# A fitted model's guesses for real and hypothetical materials (not calculations)

At the ML-r2SCAN+rVV10 level, two-layer AgTeBr (remark: this method failed a lab check) shows an ideal work of separation of 0.312 J m⁻².
According to ML-DFT (r2SCAN), Ta2ReC3 [P63/mmc] has a shear modulus of 224 GPa.
According to ML-DFT (r2SCAN), Zr2TaPt [P4/mmm] has an intraband plasma frequency of 4.94 eV.
According to ML-r2SCAN+rVV10 with HSE06 band edges, the pyrochlore-type La2Zr2O7(110)/cubic HfO2(110) heterojunction has a VBM of the film relative to the substrate of -0.60 eV.
According to ML-DFT (r2SCAN), Mg3Ag2Ga2 [Immm] has a shear modulus of 25.5 GPa.
At the ML-DFT (r2SCAN) level, Zn14GeTe8S7 [No. 4] shows an orientation-averaged linear expansion coefficient α(300 K) of 8.9 10⁻⁶/K.
At the ML-DFT (r2SCAN) level, SrMg3Sn2 [No. 12] (remark: without LO-TO splitting) shows a highest-frequency Γ mode without LO–TO splitting of 261 cm-1.
At the ML-r2SCAN+rVV10 with HSE06 band edges level, F on Se's site in CdZnSe2 [I-42d] (in the growth that favours it most) (remark: further charges may be stable) shows a ΔHf (EF = E_VBM + Eg/2) of 0.91 eV.
According to ML-r2SCAN+rVV10, Ta2Ru [No. 139] (remark: without LO-TO splitting) has a highest-frequency Γ mode without LO–TO splitting of 200 cm-1.
According to ML-r2SCAN+rVV10 with HSE06 band edges, the Cu3Au(111)/1L SnS2 contact (remark: this method failed a lab check) has an Ec − EF at the interface of 0.18 eV.
According to ML-r2SCAN+D3, a-Ge37As21Se42 (remark: a learned potential made the glass) has an energy of formation per atom of -0.07 eV atom⁻¹.
At the ML-r2SCAN+rVV10 level, MoNSeO7 [No. 2] shows an estimated VBM–CBM gap of 2.28 eV.
At the ML-r2SCAN+rVV10 level, Rb6I5Br [C2/m] shows a shear modulus of 5.9 GPa.
At the ML-r2SCAN+rVV10 with HSE06 band edges level, monolayer PbI2 on Pb(111) (remark: this method failed a lab check) shows an Ec − EF at the interface of -0.30 eV.
According to ML-r2SCAN+rVV10, RuAl(110) deposited on Ga-terminated Ti2GaC(0001) (211 MAX structure) (remark: this method failed a lab check) has a work of separation W_sep of 3.78 J m⁻².
At the ML-r2SCAN+rVV10 level, the cubic TaN(100)/orthorhombic YF3(010) interface (remark: this method failed a lab check) shows a work of separation W_sep of 0.80 J m⁻².